Approximate values from a learned model for real and hypothetical materials (not calculations):

ML-HSE06 gives Y3NbO7 in Pnma an estimated band-gap energy of 4.37 eV.
ML-HSE06 predicts that Y6C2SO15 in P43212 has an estimated band-gap energy of 5.94 eV.
ML-HSE06 gives C15H16N2S in P-1 an estimated band-gap energy of 3.63 eV.
ML-HSE06 predicts that Y2NiAlO6 in P21/c has an estimated band-gap energy of 2.24 eV.
ML-HSE06 predicts that SrTa2(GeO4)2 in P-1 has an estimated band-gap energy of 3.59 eV.
ML-HSE06 predicts that C12H16N2NiO8 in P-1 has an estimated band-gap energy of 3.97 eV.
ML-DD-r2SCANH predicts that GaOF in Pmn21 has an estimated band-gap energy of 6.14 eV.
ML-G0W0 with spin-orbit coupling gives CaLaAgS3 in Cmcm an estimated band-gap energy of 3.09 eV.
ML-HSE06 predicts that Ag3IBr2 in Imm2 has an estimated band-gap energy of 2.24 eV.
ML-HSE06 predicts that WIr5Al4 in P4/mmm has an estimated band-gap energy of 0.00 eV.
ML-HSE06 gives Gd2CdO4 in P-1 an estimated band-gap energy of 3.82 eV.
ML-G0W0 with spin-orbit coupling gives Sc7Ga(NbO4)8 in I-42m an estimated band-gap energy of 4.94 eV.
ML-HSE06 predicts that KGeBS4 in I-4 has an estimated band-gap energy of 3.78 eV.
ML-HSE06 predicts that Ag(BF4)2 in F-43m has an estimated band-gap energy of 2.66 eV.
ML-HSE06 predicts that C30H35N3Ag4 in P1 has an estimated band-gap energy of 3.69 eV.
ML-HSE06 gives Ca11CeThBi3P7 in P4/n an estimated band-gap energy of 0.76 eV.
ML-HSE06 predicts that Rb2NaY2ZrS6 in Pm has an estimated band-gap energy of 0.11 eV.
ML-HSE06 predicts that Tl4TePd2I12O38 in P-3 has an estimated band-gap energy of 3.10 eV.
ML-HSE06 predicts that CsTiO3 in P4/mnc has an estimated band-gap energy of 3.79 eV.
ML-HSE06 gives CaMoO2F4 in P1 an estimated band-gap energy of 5.26 eV.
ML-HSE06 predicts that LiCdInSe3 in Cm has an estimated band-gap energy of 1.98 eV.
ML-DD-r2SCANH with spin-orbit coupling predicts that MnTa3O9 in C2/c has an estimated band-gap energy of 3.55 eV.
ML-HSE06 gives Ba4Mn4NbFe2O17 in P-6m2 an estimated band-gap energy of 2.44 eV.
ML-HSE06 predicts that Os4GaGe3 in R3 has an estimated band-gap energy of 0.30 eV.
ML-HSE06 predicts that RbAg2BAs2 in C2/c has an estimated band-gap energy of 1.16 eV.
ML-HSE06 gives Ag2CdSiTe4 in Pc an estimated band-gap energy of 1.60 eV.
ML-HSE06 gives BaDy2MgO5 in P4/mbm (remark: 4f levels left out) an estimated band-gap energy of 4.76 eV.
ML-HSE06 predicts that RbInO2 in P3121 has an estimated band-gap energy of 3.22 eV.
ML-HSE06 gives Ra2YAl3Hf2O12 in I41/acd an estimated band-gap energy of 5.71 eV.
ML-HSE06 gives Tl3BiPu2Se6 in C2/m an estimated band-gap energy of 1.71 eV.
ML-HSE06 predicts that Na2Sn(SeO4)2·2H2O in P-1 has an estimated band-gap energy of 5.19 eV.
ML-HSE06 gives Cs2NbSe3 in P-1 an estimated band-gap energy of 1.87 eV.